Al3WNb12 [Pmmm, No. 47]
functional: ML-r2SCAN meta-GGA
compression modulus: 177 GPa